Task: estimate the ML-r2SCAN+rVV10 result for F-43m CuI(110) on P213 FeSi(110) (remark: this method failed a lab check).
Answer: separation work 1.34 J/m2

Task: estimate the ML model of a dielectric-dependent hybrid + spin-orbit coupling result for the NaNbO3/BaxSr1−xTiO3 (x = 0.5) heterojunction, (001) orientation, at the in-plane lattice constant of LaAlO3 (remark: this method failed a lab check).
Answer: electron barrier from NaNbO3 into Ba0.5Sr0.5TiO3 0.31 eV